Neural-network predictions for possibly hypothetical materials.

When Al₄Ta₃CaSiN₁₁ (space group C2) is calculated with ML-DD-r2SCANH with spin-orbit coupling, the estimated VBM–CBM gap is 3.83 eV.